# ML estimates for possibly hypothetical materials (not first-principles results)

| compound | symmetry | functional | square of the maximum thickness-mode electromechanical coupling factor [%] |
|---|---|---|---|
| Ag₄CMgS₈SiZn | P4̄3m | ML-r2SCAN meta-GGA | 1.02 |
| MgCdS2 | Pmc21 | ML-r2SCAN meta-GGA | 3.23 |
| Bi₄S₃Se₃ | Pmc2₁ | ML-r2SCAN+rVV10 and r2SCAN | 0.83 |
| Dy3Cu3Sb4 | I-43d | ML-r2SCAN meta-GGA | 1.59 |
| As₂S₆Sn | R3 | ML-r2SCAN+rVV10 and r2SCAN | 0.22 |
| HgMgS₂ | Pmc2₁ | ML-r2SCAN meta-GGA | 2.83 |
| CdSe₂Sr | Pna2₁ | ML-r2SCAN meta-GGA | 9.80 |
| Br₂OTi | C2 | ML-r2SCAN+rVV10 and r2SCAN | 14.45 |
| HgS₂Sr | R3m | ML-r2SCAN meta-GGA | 4.75 |
| AlLiSe₂ | Pna2₁ | ML-r2SCAN meta-GGA | 1.01 |
| Ag₄ClF₂₄Fr₃ | P312 | ML-r2SCAN meta-GGA | 0.18 |
| As₂Ba₂Ga₅O₁₁Y₃ | R3 | ML-r2SCAN meta-GGA | 1.55 |
| CaSnN2 | I-42d | ML-r2SCAN meta-GGA | 14.27 |
| Hg3ZnTe4 | P-43m | ML-r2SCAN+rVV10 and r2SCAN | 0.10 |
| B₆Mg₄O₁₂Se | I4̄3m | ML-r2SCAN meta-GGA | 0.90 |
| CoO₆Y₃ | Cmc2₁ | ML-r2SCAN and HSE06 | 0.40 |
| La₂Nd₂O₄STe | I4mm | ML-r2SCAN meta-GGA | 2.14 |
| BaBeO₄Zn₂ | I4̄2m | ML-r2SCAN meta-GGA | 0.80 |
| Pa3Sb(AsO4)6 | R3 | ML-r2SCAN meta-GGA | 1.73 |
| CoF₄Mn | Cmc2₁ | ML-PBEsol+U | 0.95 |
| Zn4Be3Si3O12Se | P-43n | ML-r2SCAN meta-GGA | 0.05 |
| InLaMgTe₄ | I4̄ | ML-r2SCAN meta-GGA | 1.14 |
| CaFO₃V | P6̄2c | ML-r2SCAN meta-GGA | 2.40 |
| Ge₄MgO₁₂Sr₃ | Pm | ML-r2SCAN meta-GGA | 0.20 |
| Fe₂NiO₆Sn | P1 | ML-r2SCAN+U and HSE06 | 1.41 |
| Mg₄Se₃Te | R3m | ML-r2SCAN meta-GGA | 1.46 |
| Al₄O₇Sr | Pmn2₁ | ML-r2SCAN meta-GGA | 22.90 |
| AlBa₂NdO₅ | P2₁ | ML-r2SCAN meta-GGA | 3.90 |
| BeHgSe₂ | Pna2₁ | ML-r2SCAN meta-GGA | 0.23 |
| Ga5As3S3 | Pmm2 | ML-r2SCAN meta-GGA | 0.69 |
| BiO₃Tm | R3c | ML-r2SCAN meta-GGA | 44.61 |
| GeO₄W | I4₁md | ML-r2SCAN+U and HSE06 | 0.38 |